Surrogate-model predictions

{"compound": "Pm-3m Ba3SnO(100) on Cmcm HfSi2(010)", "method": "estimated r2SCAN+rVV10", "W_sep [J/m2]": 1.64}
{"compound": "tetragonal HgI2(001)/orthorhombic RbO(001)", "method": "estimated r2SCAN+rVV10", "W_sep [J/m2]": 0.3}
{"compound": "β-ThCl4(101)/cubic RuGe(110)", "method": "estimated r2SCAN+rVV10", "W_sep [J/m2]": 0.33}
{"compound": "rhombohedral As(0001)/orthorhombic RbO(011)", "method": "estimated r2SCAN+rVV10", "remark": "this method failed a lab check: work of separation", "W_sep [J/m2]": 0.32}
{"compound": "P63/mmc Tl(10-11) on Fm-3m Ca(111)", "method": "estimated r2SCAN+rVV10", "W_sep [J/m2]": 1.37}
{"compound": "monoclinic ZrTe3(001)/monoclinic CoGe(110)", "method": "estimated r2SCAN+rVV10", "W_sep [J/m2]": 1.13}
{"compound": "cubic SrTl(110)/cubic Mg3NF3(100)", "method": "estimated r2SCAN+rVV10", "remark": "this method failed a lab check: work of separation", "W_sep [J/m2]": 0.58}
{"compound": "P63/mmc PtSn(10-10) on Pnma SrRuO3(010)", "method": "estimated r2SCAN+rVV10", "W_sep [J/m2]": 1.49}
{"compound": "Pd(111)/RhSi(110) (FeSi structure) interface", "method": "estimated r2SCAN+rVV10", "remark": "this method has passed no lab check, and failed one on pairs that react", "W_sep [J/m2]": 3.82}
{"compound": "B1 LaBi(100)/tetragonal FeF2(001)", "method": "estimated r2SCAN+rVV10", "remark": "this method failed a lab check: work of separation", "W_sep [J/m2]": 1.81}
{"compound": "tetragonal WSi2(110)/tetragonal ZrAl3(101)", "method": "estimated r2SCAN+rVV10", "W_sep [J/m2]": 3.21}
{"compound": "cubic PbS(100)/half-Heusler YPtSb(100)", "method": "estimated r2SCAN+rVV10", "W_sep [J/m2]": 0.96}
{"compound": "orthorhombic Pd3S(111)/cubic LaS(100)", "method": "estimated r2SCAN+rVV10", "W_sep [J/m2]": 2.38}
{"compound": "orthorhombic ScGe(001)/hexagonal Ti2AlC(0001)", "method": "estimated r2SCAN+rVV10", "W_sep [J/m2]": 3.18}
{"compound": "bcc Cr(111)/rhombohedral KHoS2(10-11)", "method": "estimated r2SCAN+rVV10", "remark": "this method failed a lab check: work of separation", "W_sep [J/m2]": 1.33}
{"compound": "cubic RuAl(111)/monoclinic Ta2O5(100)", "method": "estimated r2SCAN+rVV10", "remark": "this method failed a lab check: work of separation", "W_sep [J/m2]": 1.89}
{"compound": "hexagonal Nb3Se4(11-20)/cubic YZn(100)", "method": "estimated r2SCAN+rVV10", "W_sep [J/m2]": 2.11}
{"compound": "tetragonal YB4(001)/tetragonal MoSi2(001)", "method": "estimated r2SCAN+rVV10", "W_sep [J/m2]": 3.1}
{"compound": "Fd-3m ZnCr2O4(110) on Fm-3m PbF2(110)", "method": "estimated r2SCAN+rVV10", "W_sep [J/m2]": 1.13}
{"compound": "Pbam Pb3O4(100) on I41/amd GdVO4(110)", "method": "estimated r2SCAN+rVV10", "W_sep [J/m2]": 0.67}
{"compound": "hcp Er(10-10)/orthorhombic NbB(111)", "method": "estimated r2SCAN+rVV10", "W_sep [J/m2]": 3.45}
{"compound": "monoclinic ZrS3(001)/hexagonal CrSi2(10-10)", "method": "estimated r2SCAN+rVV10", "W_sep [J/m2]": 1.79}
{"compound": "hexagonal HfB2(11-20)/face-centered cubic Pt(111)", "method": "estimated r2SCAN+rVV10", "W_sep [J/m2]": 5.64}
{"compound": "Fd-3m LaNi2(100) on P-6m2 WN(0001)", "method": "estimated r2SCAN+rVV10", "W_sep [J/m2]": 4.13}
{"compound": "P63/mmc Ti(10-11) on Pm-3m PrCd(111)", "method": "estimated r2SCAN+rVV10", "W_sep [J/m2]": 2.64}
{"compound": "cubic Ir(111)/rhombohedral CaCN2(11-20)", "method": "estimated r2SCAN+rVV10", "remark": "this method failed a lab check: work of separation", "W_sep [J/m2]": 1.22}
{"compound": "cubic TmMg(100)/tetragonal Ta2B(101)", "method": "estimated r2SCAN+rVV10", "W_sep [J/m2]": 3.45}
{"compound": "oP10-CrB4(100)/body-centered cubic Ta(110)", "method": "estimated r2SCAN+rVV10", "W_sep [J/m2]": 7.72}
{"compound": "tetragonal Hf2Ge(211)/rhombohedral CuAlO2(01-12)", "method": "estimated r2SCAN+rVV10", "remark": "this method failed a lab check: work of separation", "W_sep [J/m2]": 1.72}
{"compound": "Cmc21 Al4CO4(010) on I4/mcm SrS2(112)", "method": "estimated r2SCAN+rVV10", "W_sep [J/m2]": 0.83}
{"compound": "orthorhombic HfSi2(010)/polar orthorhombic ZrO2(100)", "method": "estimated r2SCAN+rVV10", "remark": "this method failed a lab check: work of separation", "W_sep [J/m2]": 2.46}
{"compound": "Pnma NiGe(101) on Fm-3m Ac(100)", "method": "estimated r2SCAN+rVV10", "W_sep [J/m2]": 2.7}